Values estimated by a neural network for materials that may not exist (not first-principles results).

ML-DFT (r2SCAN) run on Hf2Pd2Zr3 (space group C2/m) finished: mean acoustic wave velocity = 2.3 km/s
ML-DFT (r2SCAN) run on Tm2MnAl25FeB4 (space group P-4n2) finished: mean acoustic wave velocity = 4.8 km/s
ML-DFT (r2SCAN) run on Ti3Ta (space group Imm2) finished: mean acoustic wave velocity = 2.6 km/s
ML-DFT (r2SCAN) run on YSc2NiP2 (space group Ibca) finished: mean acoustic wave velocity = 4.4 km/s
ML-DFT (r2SCAN) run on Y9GaFe35Co2 (space group Cmmm) finished: mean acoustic wave velocity = 3.2 km/s
ML-DFT (r2SCAN) run on Ta2O2N (space group P-3) finished: mean acoustic wave velocity = 3.5 km/s
ML-DFT (r2SCAN) run on Sc2AgPd13Au8 (space group I-42m) finished: mean acoustic wave velocity = 2.1 km/s
ML-DFT (r2SCAN) run on Rb2Mn3S4 (space group P2/c) finished: mean acoustic wave velocity = 2.4 km/s
ML-DFT (r2SCAN) run on Hg2S2O7 (space group C2) finished: mean acoustic wave velocity = 1.7 km/s
ML-DFT (r2SCAN) run on Ag2(BH4)(NH2) (space group R-3) finished: mean acoustic wave velocity = 1.7 km/s
ML-DFT (r2SCAN) run on CsAlSi2Pt4 (space group Fmmm) finished: mean acoustic wave velocity = 1.8 km/s
ML-r2SCAN+U+rVV10 run on Cs2SmCl4 (space group Pmm2) finished: mean acoustic wave velocity = 1.7 km/s
ML-DFT (r2SCAN) run on BeSiN2 (space group I-4m2) finished: mean acoustic wave velocity = 7.2 km/s
ML-DFT (r2SCAN) run on Ca2Ir3Si (space group R-3m) finished: mean acoustic wave velocity = 2.7 km/s
ML-DFT (r2SCAN) run on Sc3CaO (space group P6_3/m) finished: mean acoustic wave velocity = 3.8 km/s
ML-DFT (r2SCAN) run on La5Ni2Bi (space group I4/mcm) finished: mean acoustic wave velocity = 1.5 km/s
ML-DFT (r2SCAN) run on NaCaAuHgAs2 (space group P2_1/m) finished: mean acoustic wave velocity = 1.9 km/s
ML-DFT (r2SCAN) run on Ca2NiGe3 (space group P6/mmm) finished: mean acoustic wave velocity = 3.5 km/s
ML-DFT (r2SCAN) run on Ni2Zn2Ga (space group C2/m) finished: mean acoustic wave velocity = 2.7 km/s
ML-DFT (r2SCAN) run on Sr2Ru6B (space group Fm-3m) finished: mean acoustic wave velocity = 2.7 km/s
ML-r2SCAN+rVV10 run on LaBiZnO4 (space group Pc) finished: mean acoustic wave velocity = 2.4 km/s
ML-DFT (r2SCAN) run on Sc2MgIn2 (space group Pnma) finished: mean acoustic wave velocity = 2.9 km/s
ML-DFT (r2SCAN) run on Zn4IrSr3 (space group P4/mmm) finished: mean acoustic wave velocity = 2.1 km/s
ML-DFT (r2SCAN) run on Mn4CoZnN2 (space group P-6m2) finished: mean acoustic wave velocity = 4.0 km/s
ML-r2SCAN+rVV10 run on In2GaP3 (space group I-4m2) finished: mean acoustic wave velocity = 3.3 km/s
ML-DFT (r2SCAN) run on ZnTcF6 (space group P-31c) finished: mean acoustic wave velocity = 2.8 km/s
ML-DFT (r2SCAN) run on Y5Sc2In16Ir2 (space group P4/mmm) finished: mean acoustic wave velocity = 2.5 km/s
ML-r2SCAN+rVV10 run on HgCaTe2 (space group P3m1) finished: mean acoustic wave velocity = 1.6 km/s
ML-DFT (r2SCAN) run on HfGaZn (space group P-62m) finished: mean acoustic wave velocity = 2.9 km/s
ML-DFT (r2SCAN) run on Nb2WB6 (space group P6/mmm) finished: mean acoustic wave velocity = 5.3 km/s
ML-DFT (r2SCAN) run on PtCu2Be9 (space group P-4m2) finished: mean acoustic wave velocity = 5.0 km/s
ML-r2SCAN+rVV10 run on Cu3(HfO3)2 (space group P-1) finished: mean acoustic wave velocity = 2.5 km/s